Surrogate-model predictions

{"compound": "P-6m2 TaN(11-20) on R-3 Ba2BiSbO6(10-11)", "method": "ML-estimated r2SCAN+rVV10", "remark": "this method failed a lab check: work of separation", "ideal work of separation (W_sep) [J/m^2]": 2.35}
{"compound": "K (100) on top of Si (110)", "method": "ML-estimated r2SCAN+rVV10", "remark": "this method failed a lab check: work of separation", "ideal work of separation (W_sep) [J/m^2]": 1.24}
{"compound": "BaSe3 (001) on top of Ag2BaSnSe4 (001)", "method": "ML-estimated r2SCAN+rVV10", "ideal work of separation (W_sep) [J/m^2]": 0.65}
{"compound": "Na (110) on top of Pt2Si (112)", "method": "ML-estimated r2SCAN+rVV10", "ideal work of separation (W_sep) [J/m^2]": 1.95}
{"compound": "TaNi3 (001) on top of CuTe (001)", "method": "ML-estimated r2SCAN+rVV10", "ideal work of separation (W_sep) [J/m^2]": 1.61}
{"compound": "NiSb (0001) on top of TaO2 (110)", "method": "ML-estimated r2SCAN+rVV10", "ideal work of separation (W_sep) [J/m^2]": 1.93}
{"compound": "Fd-3m LaRu2(110) on I-42d CuGaS2(110)", "method": "ML-estimated r2SCAN+rVV10", "remark": "this method failed a lab check: work of separation", "ideal work of separation (W_sep) [J/m^2]": 2.26}
{"compound": "Pd7Se2 (001) on top of ZnGeAs2 (100)", "method": "ML-estimated r2SCAN+rVV10", "remark": "this method failed a lab check: work of separation", "ideal work of separation (W_sep) [J/m^2]": 2.33}
{"compound": "WC (11-20) on top of LaGaO3 (001)", "method": "ML-estimated r2SCAN+rVV10", "remark": "this method failed a lab check: work of separation", "ideal work of separation (W_sep) [J/m^2]": 2.01}
{"compound": "P63/mmc Hf2S(10-10) on Fm-3m Li2S(111)", "method": "ML-estimated r2SCAN+rVV10", "remark": "this method failed a lab check: work of separation", "ideal work of separation (W_sep) [J/m^2]": 0.48}
{"compound": "Ag (111) on top of BaGeO3 (001)", "method": "ML-estimated r2SCAN+rVV10", "remark": "this method failed a lab check: work of separation", "ideal work of separation (W_sep) [J/m^2]": 0.58}
{"compound": "Re (0001) on top of PbSb2O6 (10-11)", "method": "ML-estimated r2SCAN+rVV10", "remark": "this method failed a lab check: work of separation", "ideal work of separation (W_sep) [J/m^2]": 2.16}
{"compound": "YB12 (110) on top of InNbO4 (110)", "method": "ML-estimated r2SCAN+rVV10", "remark": "this method failed a lab check: work of separation", "ideal work of separation (W_sep) [J/m^2]": 2.45}
{"compound": "P63/mmc Cd(0001) on P4/mmm TlAlF4(001)", "method": "ML-estimated r2SCAN+rVV10", "remark": "this method failed a lab check: work of separation", "ideal work of separation (W_sep) [J/m^2]": 0.24}
{"compound": "NbSe2 (0001) on top of PrH2 (111)", "method": "ML-estimated r2SCAN+rVV10", "ideal work of separation (W_sep) [J/m^2]": 1.48}
{"compound": "Pd3Sn (100) on top of Bi2TeO5 (100)", "method": "ML-estimated r2SCAN+rVV10", "remark": "this method failed a lab check: work of separation", "ideal work of separation (W_sep) [J/m^2]": 1.12}
{"compound": "Sn (110) on top of Li3Sb (100)", "method": "ML-estimated r2SCAN+rVV10", "remark": "this method failed a lab check: work of separation", "ideal work of separation (W_sep) [J/m^2]": 1}
{"compound": "Pt (110) on top of ScRh3 (100)", "method": "ML-estimated r2SCAN+rVV10", "ideal work of separation (W_sep) [J/m^2]": 4.72}
{"compound": "Mg (0001) on top of CoGe2 (201)", "method": "ML-estimated r2SCAN+rVV10", "ideal work of separation (W_sep) [J/m^2]": 1.86}
{"compound": "C2/m Ni3Sn4(001) on P-3m1 La2O2Se(0001)", "method": "ML-estimated r2SCAN+rVV10", "remark": "this method failed a lab check: work of separation", "ideal work of separation (W_sep) [J/m^2]": 0.77}
{"compound": "YbHg (110) on top of K3OI (100)", "method": "ML-estimated r2SCAN+rVV10", "remark": "this method failed a lab check: work of separation", "ideal work of separation (W_sep) [J/m^2]": 1.32}
{"compound": "ErMg (100) on top of Nb (110)", "method": "ML-estimated r2SCAN+rVV10", "ideal work of separation (W_sep) [J/m^2]": 2.88}
{"compound": "YSb (100) on top of CdUO4 (010)", "method": "ML-estimated r2SCAN+rVV10", "remark": "this method failed a lab check: work of separation", "ideal work of separation (W_sep) [J/m^2]": 1.04}
{"compound": "P4/mmm NbRu(101) on P-43m Cu3TaS4(110)", "method": "ML-estimated r2SCAN+rVV10", "remark": "this method failed a lab check: work of separation", "ideal work of separation (W_sep) [J/m^2]": 2.42}
{"compound": "Co2FeAl (110) on top of BiInO3 (100)", "method": "ML-estimated r2SCAN+rVV10", "remark": "this method failed a lab check: work of separation", "ideal work of separation (W_sep) [J/m^2]": 1.98}
{"compound": "I4/mcm Nb5Ge3(211) on P63/mmc Be(0001)", "method": "ML-estimated r2SCAN+rVV10", "ideal work of separation (W_sep) [J/m^2]": 3.19}
{"compound": "B6As (10-11) on top of ZnTe (110)", "method": "ML-estimated r2SCAN+rVV10", "ideal work of separation (W_sep) [J/m^2]": 1.45}
{"compound": "TaRuSb (110) on top of RbHoSe2 (10-14)", "method": "ML-estimated r2SCAN+rVV10", "ideal work of separation (W_sep) [J/m^2]": 1.03}
{"compound": "I4/mcm KN3(100) on P63mc CdS(10-10)", "method": "ML-estimated r2SCAN+rVV10", "ideal work of separation (W_sep) [J/m^2]": 0.34}
{"compound": "RbIO3 (11-20) on top of SnO2 (110)", "method": "ML-estimated r2SCAN+rVV10", "ideal work of separation (W_sep) [J/m^2]": 0.91}
{"compound": "Al3Sc (111) coating on B-ended NbB2 (0001)", "method": "ML-estimated r2SCAN+rVV10", "remark": "this method has passed no lab check, and failed one on pairs that react", "separation work [J/m^2]": 3.11}
{"compound": "CuAl (11-2) on top of InOF (101)", "method": "ML-estimated r2SCAN+rVV10", "remark": "this method failed a lab check: work of separation", "ideal work of separation (W_sep) [J/m^2]": 1.7}